## AuPd2Ga2 in Pmm2, no. 25
ML-DFT (r2SCAN) results
atomization energy per atom: 3.95 eV atom⁻¹

## melt-quenched amorphous (Al2O3)0.333(SiO2)0.533(ZrO2)0.133
ML-r2SCAN+rVV10 results
remark: a learned potential made the glass
mean number of nearest neighbours around a cation: 4.42

## ScRuGa5 in P4/mmm
ML-DFT (r2SCAN) results
imaginary part of the interband dielectric function at 1.25 eV: 24.0

## AlInW3O12 in Fmm2, (010) surface
ML-DFT (r2SCAN) results
predicted surface band gap: 2.53 eV

## Y5In13 in Immm, no. 71
ML-DFT (r2SCAN) results
ε′(633 nm): -6.6

## Sr2(LuO3)I in P-3m1, no. 164
ML-r2SCAN shifted to the HSE06 gap results
birefringence at a wavelength of 589 nm: 0.026

## Lu7LaO12 in I212121, no. 24
ML-r2SCAN shifted to the HSE06 gap results
Abbe number Vd: 46.2

## Zr3Mn2Ni in P4/mmm, no. 123
ML-DFT (r2SCAN) results
transverse wave speed cT: 2.41 km s⁻¹